A fitted model's guesses for real and hypothetical materials:

H vacancy in LiZn(CO3)(OH) (space group Pmn21) (in the growth that favours it most) was studied in ML-r²SCAN with HSE06 band edges (remark: further charges may be stable), where its formation energy at the VBM for charge state 0 equals 2.01 eV.
Within ML-r²SCAN+rVV10 with HSE06 band edges, a niobium-on-tellurium substitution in Y2TeSe2 (space group #166) (under the most favorable growth conditions for the defect) (remark: further charges may be stable) is found to have a formation energy at the VBM for charge state 0 of 2.33 eV.
As on P's site in In8As7P (space group F-43m) (in the growth that favours it most) was studied in ML-r²SCAN+rVV10 with HSE06 band edges (remark: further charges may be stable), where its formation energy at the VBM for charge state 0 equals -0.07 eV.
Within ML-r²SCAN+rVV10 with HSE06 band edges, a nitrogen-on-tellurium substitution in SnMgCu2Te4 (space group #121) (under the most favorable growth conditions for the defect) (remark: further charges may be stable) is found to have a formation energy at the VBM for charge state 0 of 3.06 eV.
Within ML-r²SCAN with HSE06 band edges, gallium on the aluminum site in ordered Ga0.75Al0.25P (space group #215) (under the most favorable growth conditions for the defect) (remark: further charges may be stable) is found to have a formation energy at the VBM for charge state 0 of -0.01 eV.
As vacancy in CdGaAsS (space group Pca21) (in the growth that favours it most) was studied in ML-r²SCAN+rVV10 with HSE06 band edges (remark: further charges may be stable), where its formation energy at the VBM for charge state 0 equals 2.41 eV.
A sulfur-on-antimony substitution in Sr2SbBr (space group #227) (under the most favorable growth conditions for the defect) was studied in ML-r²SCAN with HSE06 band edges (remark: further charges may be stable), where its formation energy at the VBM for charge state 0 equals 1.13 eV.
Within ML-r²SCAN with HSE06 band edges, a nitrogen-on-silicon substitution in Ru2Si3 (space group #60) (under the most favorable growth conditions for the defect) (remark: further charges may be stable) is found to have a formation energy at the VBM for charge state 0 of 4.69 eV.
N on Te's site in Cu2CdSnTe3S (space group Cm) (in the growth that favours it most) was studied in ML-r²SCAN+rVV10 with HSE06 band edges (remark: further charges may be stable), where its formation energy at the VBM for charge state 0 equals 3.31 eV.
A strontium-on-silver substitution in SnMgAg2S4 (space group #82) (under the most favorable growth conditions for the defect) was studied in ML-r²SCAN with HSE06 band edges (remark: further charges may be stable), where its formation energy at the VBM for charge state 0 equals 1.85 eV.
Zn on O's site in Y3ScO6 (space group R-3) (in the growth that favours it most) was studied in ML-r²SCAN with HSE06 band edges (remark: further charges may be stable), where its formation energy at the VBM for charge state 0 equals 3.48 eV.
Within ML-r²SCAN with HSE06 band edges, a ruthenium-on-sulfur substitution in Ge3Ir2S3 (space group #148) (under the most favorable growth conditions for the defect) (remark: further charges may be stable) is found to have a formation energy at the VBM for charge state 0 of 2.58 eV.